ML estimates for materials that may not exist

Within ML-r2SCAN, the (111̄) facet of Ge₂O₆Ti (C2/c) is found to have a filled surface-state level above Ev of 0.338 eV.
Within ML-r2SCAN, the (101) facet of gadolinium pyrosilicate (Gd₂Si₂O₇) (Pnma) is found to have a filled surface-state level above Ev of 0.327 eV.
The (110) facet of cesium oxide (Cs₂O) (Fm3̄m) was studied in ML-r2SCAN+rVV10, where its filled surface-state level above Ev equals 0.143 eV.
The (111) facet of spinel manganese chromite was studied in ML-r2SCAN+U, where its filled surface-state level above Ev equals 0.55 eV.
Within ML-r2SCAN, the (101̄0) facet of Al₃Ca₃O₁₄SbSi₂ (P321) is found to have a filled surface-state level above Ev of 1.37 eV.
The (101̄1) facet of FrPrS₂ (R3̄m) was studied in ML-r2SCAN+rVV10, where its filled surface-state level above Ev equals 0.194 eV.
The (100) facet of silicon disulfide (SiS₂) (Fd3̄m) was studied in ML-r2SCAN, where its filled surface-state level above Ev equals 0.348 eV.
The (110) facet of CdO₈P₂Zr (C2/m) was studied in ML-r2SCAN, where its filled surface-state level above Ev equals 0.512 eV.
Within ML-r2SCAN, the (131̄) facet of potassium bifluoride (KHF₂) (Pnnm) is found to have a filled surface-state level above Ev of 0.216 eV.
The (101̄1) facet of F₆MgPd (R3̄) was studied in ML-r2SCAN, where its filled surface-state level above Ev equals 1.09 eV.
Within ML-r2SCAN, the (011) facet of Cd₂NiO₈P₂ (P1̄) is found to have a filled surface-state level above Ev of 0.296 eV.
Within ML-r2SCAN+rVV10, the (110) facet of S₄TeZr (Pmn2₁) is found to have a filled surface-state level above Ev of 0.171 eV.
Within ML-r2SCAN, the (001) surface of K3Th(AsO4)(As2O7) (P-1) is found to have a filled surface-state level above Ev of 0.55 eV.
Within ML-r2SCAN, the (010) facet of iridium tetrafluoride (IrF₄) (Fdd2) is found to have a filled surface-state level above Ev of 0.160 eV.
Within ML-r2SCAN, the (010) facet of HgMg₃Se₄ (Pmn2₁) is found to have a filled surface-state level above Ev of 0.169 eV.
Within ML-r2SCAN, the (001) facet of Ni₂O₉SrTi₃ (Pm) is found to have a filled surface-state level above Ev of 0.193 eV.